Properties predicted by machine learning for real and hypothetical materials:

## Au₃LaS₃ (#70)
ML-r²SCAN+rVV10 shifted to the HSE06 gap results
theoretical maximum power conversion efficiency of a 0.5 μm thick solar cell from direct absorption: 19.9 %

## NbLuMg₂O₆ (#14)
ML-r²SCAN shifted to the HSE06 gap results
theoretical maximum power conversion efficiency of a 0.5 μm thick solar cell from direct absorption: 0.0 %